Neural-network predictions for real and hypothetical materials:

ML-r²SCAN, quasi-harmonic to first order run on PuCrZn2 [Imma, #74] finished: mean linear thermal expansion at 300 K by r2SCAN = 17 10⁻⁶/K
ML-r²SCAN, quasi-harmonic to first order run on Ni3CuGe6 [I4/mmm, #139] finished: mean linear thermal expansion at 300 K by r2SCAN = 17 10⁻⁶/K